Formula, Symmetry, Functional, ΔH_f [eV atom⁻¹]
U2PtC2, I4/mmm, ML-r2SCAN, -0.48
Al9O3N7, R3m, ML-HSE06, -1.91
TiRh4In6, I4/mmm, ML-r2SCAN, -0.43
NbVMo6, P4/mmm, ML-r2SCAN, -0.08
Ga6Co6Re14Ru2W9, Cmm2, ML-r2SCAN, -0.07
LaThGe2WN7, Cmm2, ML-HSE06, -0.80
LiReO4·3H2O, P63mc, ML-r2SCAN+rVV10, -1.42
Rb2LiRuH6, Fm-3m, ML-r2SCAN, -0.30
Nb3SBrCl6, P3m1, ML-r2SCAN+rVV10, -1.57
KTl2SrBr5, P2, ML-r2SCAN+rVV10, -1.65
Y12Hf15C28, R-3m, ML-PBEsol, -0.61
Na4Hf2Ge3O12, R-3c, ML-r2SCAN+rVV10, -2.53
BAsO3Se, P-1, ML-r2SCAN+rVV10, -1.51
LiTlSrO3, P21/m, ML-r2SCAN, -1.87
InGa3Al4I16, P2, ML-HSEsol, -0.65
Ti3AuC2 MAX phase, -, ML-r2SCAN, -0.85
Cs3VMo3P6O26, I-4m2, ML-r2SCAN+U, -2.43
Rb3Li3Lu4O9, P21/m, ML-HSE06, -2.67
ThSnSe3, Cmcm, ML-r2SCAN+rVV10, -1.34
Ba2Ga2C3, P-3m1, ML-PBEsol, -0.23
LiTbMg4Ag4Bi4, P4/nmm, ML-r2SCAN, -0.35
SrScRu2Te2, P4mm, ML-r2SCAN, -0.79
Zr6CoIn2, C2/m, ML-r2SCAN, -0.24
Ni9Ge, P-1, ML-r2SCAN, -0.05
Sr2ScAg3Sb4, P-4m2, ML-r2SCAN+rVV10, -0.64
La5P4F, I4, ML-r2SCAN+rVV10, -2.05
HfRhGa5, P4/mmm, ML-r2SCAN, -0.49
K2Zr5Ti5Se20, Fmm2, ML-r2SCAN+rVV10, -1.47
LiBi4Nb3O14, C2/c, ML-r2SCAN, -2.18
SrGa5C2N3, P4/m, ML-r2SCAN, -0.30
Na3Mn2USe6, C2/m, ML-r2SCAN, -1.30
In24TcSb7Se48, Cm, ML-r2SCAN+rVV10, -0.52